Machine-learning estimates, not calculations

With ML-predicted r2SCAN+rVV10, we obtain for Cmcm V2B3(010) on Cmcm HfGe2(010) a work of separation of 3.97 J/m².
With ML-predicted r2SCAN+rVV10, we obtain for Ir(001) on Co-ended CoSi(111) (FeSi structure) (remark: this method has passed no lab check, and failed one on pairs that react) a work of separation of 4.79 J/m².
With ML-predicted r2SCAN+rVV10, we obtain for Im-3m Ta(110) on Pnma LaAsTe(001) (remark: this method failed a lab check: work of separation) a work of separation of 1.83 J/m².
Calculations on Fm-3m Pd(111) on Cmcm CsCuO(100) with ML-predicted r2SCAN+rVV10 (remark: this method failed a lab check: work of separation) yield a work of separation of 1.24 J/m².
Calculations on hexagonal Mo2GaC(0001) with a cubic Cu(111) overlayer with ML-predicted r2SCAN+rVV10 yield a work of separation of 4.35 J/m².
Calculations on orthorhombic Ca2Ge(001) with an orthorhombic Si2N2O(110) overlayer with ML-predicted r2SCAN+rVV10 yield a work of separation of 2.01 J/m².
Calculations on hexagonal LaSeF(10-14) with a cubic Ag(100) overlayer with ML-predicted r2SCAN+rVV10 (remark: this method failed a lab check: work of separation) yield a work of separation of 0.86 J/m².
With ML-predicted r2SCAN+rVV10, we obtain for Li(110) on ZrO2(100) (polar orthorhombic hafnia structure) (remark: this method failed a lab check: a work of adhesion's change between two substrates) a work of separation of 1.57 J/m².
Calculations on P-3m1 Ta2C(10-10) on I4/mmm VNi3(112) with ML-predicted r2SCAN+rVV10 yield a work of separation of 5.51 J/m².
Calculations on Sb(0001) on PbO(001) (litharge structure) with ML-predicted r2SCAN+rVV10 (remark: this method failed a lab check: a work of adhesion's change between two substrates) yield a work of separation of 0.29 J/m².
Calculations on rhombohedral Sb2TeSe2(0001) with a hexagonal C(0001) overlayer with ML-predicted r2SCAN+rVV10 (remark: this method failed a lab check: work of separation) yield a work of separation of 0.32 J/m².
With ML-predicted r2SCAN+rVV10, we obtain for orthorhombic LaRh(010) with a cubic V3Ge(110) overlayer a work of separation of 2.8 J/m².
Calculations on tetragonal Pt2Si(112) with a trigonal Co2AlSi2(11-20) overlayer with ML-predicted r2SCAN+rVV10 yield a work of separation of 3.07 J/m².
With ML-predicted r2SCAN+rVV10, we obtain for hexagonal CdS(10-10) with a cubic VN(100) overlayer (remark: this method failed a lab check: work of separation) a work of separation of 0.65 J/m².
With ML-predicted r2SCAN+rVV10, we obtain for orthorhombic V3B4(001) with an orthorhombic MoGe2(101) overlayer a work of separation of 4.11 J/m².
Calculations on cubic BaF2(111) with a cubic Bi2Ir2O7(111) overlayer with ML-predicted r2SCAN+rVV10 (remark: this method failed a lab check: work of separation) yield a work of separation of 0.85 J/m².
With ML-predicted r2SCAN+rVV10, we obtain for cubic LiZn(110) with a cubic FeNi3(110) overlayer a work of separation of 3.18 J/m².
Calculations on orthorhombic LaGaO3(001) with a cubic FeCo(110) overlayer with ML-predicted r2SCAN+rVV10 (remark: this method failed a lab check: work of separation) yield a work of separation of 1.59 J/m².
With ML-predicted r2SCAN+rVV10, we obtain for NbSi2(0001) covered by La(001) (remark: this method has passed no lab check, and failed one on pairs that react) a work of separation of 2.65 J/m².
Calculations on cubic Al(111) with a tetragonal Hf3Te2(001) overlayer with ML-predicted r2SCAN+rVV10 yield a work of separation of 0.42 J/m².
With ML-predicted r2SCAN+rVV10, we obtain for cubic InSb(111)A with a cubic SiC2N4(111) overlayer a work of separation of 0.96 J/m².
With ML-predicted r2SCAN+rVV10, we obtain for LaScO3(100) covered by Ca(111) (remark: this method failed a lab check: a work of adhesion's change between two substrates) a work of separation of 1.27 J/m².
With ML-predicted r2SCAN+rVV10, we obtain for cubic TbZn(100) with a tetragonal YSi2(001) overlayer a work of separation of 2.76 J/m².
With ML-predicted r2SCAN+rVV10, we obtain for monoclinic ZnSiO3(110) with a tetragonal TiAl(101) overlayer (remark: this method failed a lab check: work of separation) a work of separation of 1.86 J/m².
With ML-predicted r2SCAN+rVV10, we obtain for Im-3m Ta(110) on P63/mcm Hf5Ge3(10-11) a work of separation of 3.81 J/m².
With ML-predicted r2SCAN+rVV10, we obtain for cubic TiRu(100) with a cubic InTe(111) overlayer a work of separation of 2.5 J/m².
With ML-predicted r2SCAN+rVV10, we obtain for cubic Rh(100) with a cubic TiW(100) [bcc (100)] overlayer a work of separation of 5.69 J/m².
Calculations on cubic BAs(110) with a monoclinic TiS3(10-1) overlayer with ML-predicted r2SCAN+rVV10 yield a work of separation of 0.9 J/m².
With ML-predicted r2SCAN+rVV10, we obtain for orthorhombic Cs2S3(110) with a hexagonal Hf5Ge3(0001) overlayer (remark: this method failed a lab check: work of separation) a work of separation of 1.46 J/m².
Calculations on rock salt-structured TaN(001) covered by V(110) with ML-predicted r2SCAN+rVV10 (remark: this method has passed no lab check, and failed one on pairs that react) yield a work of separation of 3.94 J/m².
Calculations on Au(001) on KMgF3(110) (cubic perovskite structure) with ML-predicted r2SCAN+rVV10 (remark: this method failed a lab check: a work of adhesion's change between two substrates) yield a work of separation of 0.45 J/m².
With ML-predicted r2SCAN+rVV10, we obtain for RuO2(100) covered by Ga(010) (remark: this method has passed no lab check, and failed one on pairs that react) a work of separation of 2.55 J/m².